Machine-learning estimates for materials that may not exist

ML-r²SCAN gives Ba2ZrTiSe6 (P21/c) an average lattice thermal conductivity κ$_{L}$ at 300 K without isotope scattering (Boltzmann transport equation, r2SCAN) of 0.95 W m⁻¹ K⁻¹.
ML-r²SCAN predicts that Ba$_{3}$TbRhO$_{6}$ (R-3c, rhombohedral) (at a temperature of 300 K) has a lattice contribution to thermal conductivity in the isotopically pure limit of 5.5 W m⁻¹ K⁻¹.
ML-r²SCAN gives K$_{2}$PdS$_{2}$ (Immm, orthorhombic) an average lattice thermal conductivity κ$_{L}$ at 300 K without isotope scattering (Boltzmann transport equation, r2SCAN) of 3.7 W m⁻¹ K⁻¹.
ML-r²SCAN gives Ho2O3 (Pnma) (at 300 K) a lattice contribution to thermal conductivity in the isotopically pure limit of 3.5 W m⁻¹ K⁻¹.
ML-r²SCAN predicts that Cd$_{2}$ScSbO$_{6}$ (P2$_{1}$/c, monoclinic) has an average lattice thermal conductivity κ$_{L}$ at 300 K without isotope scattering (Boltzmann transport equation, r2SCAN) of 4.0 W m⁻¹ K⁻¹.
ML-r²SCAN predicts that Cd2Zr2SbAs3 (C2) has an average lattice thermal conductivity κ$_{L}$ at 300 K without isotope scattering (Boltzmann transport equation, r2SCAN) of 2.51 W m⁻¹ K⁻¹.
ML-r²SCAN predicts that Sr$_{3}$Au$_{2}$Al$_{2}$O$_{5}$ (I2$_{1}$3, cubic) (temperature: 300) has an average lattice thermal conductivity κ$_{L}$ at 300 K without isotope scattering (Boltzmann transport equation, r2SCAN) of 0.90 W m⁻¹ K⁻¹.
ML-r²SCAN predicts that FeSe$_{2}$ (Pnnm, orthorhombic) (temperature: 300) has an average lattice thermal conductivity κ$_{L}$ at 300 K without isotope scattering (Boltzmann transport equation, r2SCAN) of 35 W m⁻¹ K⁻¹.